Estimates from a network trained on simulations for known or invented materials:

ML-r2SCAN with HSE06 band edges run on TiAl on SiGe(110) (remark: this method failed a lab check) finished: electron injection barrier = 0.5 eV
ML-r2SCAN with HSE06 band edges run on LaPd₃/GaN(10-10) stack (remark: this method failed a lab check) finished: electron injection barrier = 1.1 eV
ML-r2SCAN with HSE06 band edges run on Nb3Te4 on CdS(0001) (remark: this method failed a lab check) finished: electron injection barrier = 0.0 eV
ML-r2SCAN with HSE06 band edges run on Pt₃Sn/4H-SiC(000-1) stack (remark: this method failed a lab check) finished: electron injection barrier = 1.0 eV